Machine-learning estimates, not calculations

bixbyite In2O3 (Ia-3), C_In substitutional defect paired with one Cr atom in an interstitial position at nearest-neighbour distance by ML-HSE06 (remark: shallow levels aren't counted) → location of ε(+2/+1) above the valence band edge 2.03 eV
ZnO, 0 state of Ge interstitial, wurtzite by ML-estimated HSE06 → hopping barrier for long-range diffusion 0.85 eV
3C-GaP, nearest-neighbour configuration of Sc on the Ga sublattice and the Sb_Ga substitutional defect by estimated HSE06 → neutral binding energy 0.14 eV
SiC, interstitially diffusing Co in charge state 0, 4H by ML-predicted HSE06 → migration barrier 1.52 eV
alpha-Al2O3, Re_Al-F_i pair by ML-predicted HSE06 → binding energy evaluated at the valence band's top -0.71 eV
C (Fd-3m), Al occupying one C site and Li at an interstitial site side by side by surrogate HSE06 (remark: shallow levels aren't counted) → transition level above valence band (+1/0) 0.29 eV
wurtzite AlN (P63mc), In on the Al sublattice next to O substituting for N by ML-estimated HSE06 → energy released by the reaction In_Al(0) + O_N(+1) → In_Al–O_N(+1) 0.15 eV
α-quartz SiO2 (P3221), Be on Si's site next to interstitial H by ML-estimated HSE06 (remark: shallow levels aren't counted) → transition level below conduction band (0/-1) 6.21 eV
orthorhombic Si2N2O, Te_N substitution paired with Te on the O site by ML-estimated HSE06 → stabilization energy of the pair in Te_N(+1) + Te_O(+2) → Te_N–Te_O(+3) -0.4 eV
garnet Y3Al5O12, Ru(i) carrying total charge +1 by surrogate HSE06 → diffusion barrier 1.02 eV
monoclinic HfO2 (P21/c), carbon atom occupying an oxygen site paired with cadmium substituting for hafnium by ML-HSE06 (remark: shallow levels aren't counted) → E(+4/+2) − E_VBM 2.28 eV
bulk 2H-MoS2, Re occupying one Mo site adjacent to a single Mg atom replacing Mo by estimated HSE06 → binding energy (positive if they attract) (Mg_Mo(-2) + Re_Mo(+1) → Mg_Mo–Re_Mo(-1)) 0.98 eV
ZrO2 (P21/c), interstitial Co diffusion, monoclinic, charge +2 by ML-r2SCAN → rate-limiting migration barrier 3.08 eV
2H-WS2 (P63/mmc), nearest-neighbor pair of interstitial Mn and Mn on the W site by ML-estimated HSE06 → binding energy associated with Mn_W(-1) + Mn_i(+1) → Mn_W–Mn_i(0) 1.17 eV
rock-salt MgO, one Y atom in place of a host Mg atom in the first coordination shell of one Ni atom in place of a host Mg atom by ML-predicted HSE06 → binding energy at E_F = the conduction band's bottom 1.05 eV
c-elemental silicon, Cl interstitial neighboring the vanadium interstitial by ML-HSE06 hybrid DFT (remark: shallow levels aren't counted) → charge-state transition level (+2/+1) referenced to the VBM 0.43 eV